Estimates, from a fitted model

Columns: ML-estimated fundamental gap [electron volts]; ML-estimated volume per atom [Å³]
Zn₂YAg₅S₆ (zinc yttrium silver sulfide) | 1.8 20
Cs₂AgBr₂I₀.₉₇Cu₀.₀₃ | 3.5 40
Rb2LiPSe4 | 2.4 30
K₃Sb₁.₅Bi₀.₅Br₉ | 2.4 36
CaTiSe (calcium titanium selenide) | 1.1 22
Ca₂NiRuO₆ (calcium nickel ruthenium oxide) | 0.41 11.1
Al₂BP₃O₁₂ | 8.3 12.2
P₀.₇As₀.₃ | 0.18 20
Ag2CdGeTe4 | 0.73 31
Ga₄SnTe₇ (gallium tin telluride) | 1.2 32
ZrF₃.₈Cl₀.₂ | 7.1 13.6
Cs₂AgBi₀.₄₄Sb₀.₅₆Br₆ (Fm3̄m) | 2.1 36
Gd(AgS)₃ | 1.8 21
SrZnGeS₄ | 3.4 24
RbSrB₅O₉ (P2₁/c) | 4.5 12.3
ZnSb₂S₄ | 1.8 24
K₃(Ag₄Se₃)₂ | 1.0 24
Ge0.4Pd0.6Br4 | 1.6 33
Hf₀.₁Ti₀.₉O₂ (hafnium titanium oxide) (I4₁/amd) | 3.2 11.4
Tl₂SF₆ | 4.5 17.9
Al3CuTe5 | 2.1 29
Zn₃Ga₂S₆ (zinc gallium sulfide) | 3.3 20
AlAsS₃ (Cmc2₁) | 2.4 22
SiBi₂Te₄ | 0.22 31
K₂Te₃Se₃O₁₄.₇₂S₁.₂₈ | 3.6 15.9
As₂Al (P2₁/c) | 1.1 21
In₀.₅Ga₀.₅As₀.₆P₀.₄ | 1.3 24
CsNbSeO₆ | 3.6 17.0
Li₀.₉₅Mg₀.₀₅BF₄ | 11.6 12.3
Cs₂AgAlCl₆ (cesium silver aluminum chloride) | 5.0 30
AgGdMgS₃ (silver gadolinium magnesium sulfide) | 2.6 21
Se₀.₉₉Te₀.₀₁O₂ | 4.2 14.7